Estimates for ideal, clean interfaces

## perovskite Ti3AlC(100) deposited on fcc Ac(111)
estimated r2SCAN+rVV10 results
ideal work of separation: 2.12 J m-2

## cubic Pd13Te3(100) deposited on bcc Nb(100)
estimated r2SCAN+rVV10 results
ideal work of separation: 5.13 J m-2

## Pbam Y4C5(110) on Pbcn Mo2C(010)
estimated r2SCAN+rVV10 results
ideal work of separation: 3.41 J m-2

## monoclinic Ga2Se3(010) deposited on cubic ZnSe(100)
estimated r2SCAN+rVV10 results
ideal work of separation: 0.49 J m-2

## cubic CaO(100) deposited on hexagonal GaN(11-20)
estimated r2SCAN+rVV10 results
ideal work of separation: 0.83 J m-2

## TiN(001) on AlN(11−20) (wurtzite structure)
estimated r2SCAN+rVV10 results
remark: this method failed its lab check
ideal work of separation: 1.43 J m-2

## hexagonal WC(11-20) deposited on tetragonal YB4(100)
estimated r2SCAN+rVV10 results
ideal work of separation: 2.79 J m-2

## Sb(0001) on ZnWO4(010) (wolframite structure)
estimated r2SCAN+rVV10 results
remark: this method failed a lab check: a work of adhesion's change between two substrates
ideal work of separation: 0.3 J m-2

## bcc K(100) deposited on orthorhombic perovskite NaMgF3(101)
estimated r2SCAN+rVV10 results
remark: this method failed a lab check: work of separation
ideal work of separation: 0.27 J m-2

## Fd-3m YIr2(100) on Pm-3m YPd3(100)
estimated r2SCAN+rVV10 results
ideal work of separation: 3.44 J m-2

## interface between AgMg(110) and MoSi2(110)
estimated r2SCAN+rVV10 results
remark: this method has passed no lab check, and failed one on pairs that react
ideal work of separation: 2.2 J m-2

## cubic FeNi3(100) deposited on cubic TiN(100)
estimated r2SCAN+rVV10 results
ideal work of separation: 2.52 J m-2

## hexagonal Al5C3N(0001) deposited on cubic Rb2PtCl6(111)
estimated r2SCAN+rVV10 results
ideal work of separation: 0.52 J m-2

## cubic LaMg2(111) deposited on hexagonal Pt2Si3(0001)
estimated r2SCAN+rVV10 results
ideal work of separation: 2.88 J m-2

## hexagonal CaAgAs(10-10) deposited on trigonal MgAl2C2(0001)
estimated r2SCAN+rVV10 results
ideal work of separation: 1.29 J m-2

## Pnma TiSi(110) on Pbcn V2C(110)
estimated r2SCAN+rVV10 results
ideal work of separation: 4.81 J m-2

## orthorhombic NbB(111) deposited on orthorhombic PtSi(100)
estimated r2SCAN+rVV10 results
ideal work of separation: 3.62 J m-2

## P-3m1 Ti2O(10-10) on R-3m TlBiTe2(10-14)
estimated r2SCAN+rVV10 results
remark: this method failed a lab check: work of separation
ideal work of separation: 2.61 J m-2

## cubic YPt3(100) deposited on hexagonal V2AlC(0001)
estimated r2SCAN+rVV10 results
ideal work of separation: 5.32 J m-2

## monoclinic ScNbO4(110) deposited on tetragonal InGaAs2(100) [zincblende (110)]
estimated r2SCAN+rVV10 results
ideal work of separation: 0.48 J m-2

## F-43m CdTe(111)B on R-3m RbHoO2(0001)
estimated r2SCAN+rVV10 results
ideal work of separation: 0.44 J m-2

## tetragonal Ti5Si4(001) deposited on tetragonal NbP(001)
estimated r2SCAN+rVV10 results
ideal work of separation: 4.24 J m-2

## P4/mmm FePt(001) on P6222 NbGe2(10-11)
estimated r2SCAN+rVV10 results
ideal work of separation: 3.92 J m-2

## P63/mmc C(0001) on Pm-3m Ti3InN(111)
estimated r2SCAN+rVV10 results
ideal work of separation: 1.53 J m-2

## L12 CuAu3(100) deposited on orthorhombic YSi(111)
estimated r2SCAN+rVV10 results
ideal work of separation: 2.69 J m-2

## tetragonal Ti4O5(001) deposited on cubic V3Si(100)
estimated r2SCAN+rVV10 results
ideal work of separation: 3.2 J m-2

## monoclinic NbSb2(001) deposited on β-Ta2N(10-10)
estimated r2SCAN+rVV10 results
ideal work of separation: 3.62 J m-2

## interface between CoAl(110) and LiCl(110)
estimated r2SCAN+rVV10 results
remark: this method failed a lab check: a work of adhesion's change between two substrates
ideal work of separation: 0.38 J m-2

## I4/m Hf5Te4(110) on P63mc GaN(11-20)
estimated r2SCAN+rVV10 results
remark: this method failed a lab check: work of separation
ideal work of separation: 1.34 J m-2

## Pnma Nb2C(201) on Cmcm YGe(010)
estimated r2SCAN+rVV10 results
ideal work of separation: 2.81 J m-2

## tetragonal WSi2(110) deposited on MAX-phase V2GaC(0001)
estimated r2SCAN+rVV10 results
ideal work of separation: 5.28 J m-2

## hexagonal Dy(0001) deposited on β-W(111)
estimated r2SCAN+rVV10 results
ideal work of separation: 4.24 J m-2